Estimates, from a fitted model

Columns: ML-estimated formation enthalpy [eV/atom]; ML-estimated shear modulus [GPa]; ML-estimated Young modulus [gigapascals]
Cd₂Ce, -0.35, 23.1, 60
Gd2Pd2O7, -2.11, 86, 217
RbIF₂, -1.95, 8.1, 21.2
CuMoZn₂O₆, -1.68, 37.0, 102
Cmcm CeYSi2, -0.84, 51, 130
Pt₂Ir (No. 71), 0.07, 115, 296
tellurium(II) chloride (TeCl₂), -0.51, 8.3, 21.1
Ag₂Sb (No. 129), 0.01, 20.8, 59
rubidium tetrafluoridobromate(III) (RbBrF₄), -1.68, 7.1, 18.2
Cu₅K₄F₁₄, -2.34, 27.0, 69
PbLiO₂, -1.50, 34.7, 90
CaLiP, -1.19, 43.1, 98
MoAg₃I₃O₁₅, -0.51, 15.4, 40.8
Cu₂KTe₂, -0.49, 12.3, 32.9
ErCo₂Sb₂, -0.52, 50, 134
HoBrO, -3.29, 28.4, 69
AuBi₂ (No. 205), -0.03, 19.4, 57
Al2TcTe3S2, -0.65, 18.6, 46.7
KIBr₄, -0.81, 4.63, 12.2
Ni₃Mg₇, -0.11, 29.9, 79
BiHf, -0.44, 44.6, 116
GaK, -0.18, 8.3, 20.7
NdYO₃, -3.84, 72, 184
TmNaH₄, -0.50, 29.6, 70
Co₁₃Rh₇, -0.01, 95, 246
LuSmO₃ (No. 62), -3.85, 79, 197
HfBr, -1.18, 24.5, 63
Cu₃Zr, -0.17, 43.4, 120
Na₂Si₆O₁₃, -3.03, 44.6, 107
SbVO₅, -1.92, 39.9, 100
niobium(IV) iodide (NbI₄), -0.53, 8.9, 23.6
InNaF₄ (No. 14), -2.88, 25.0, 63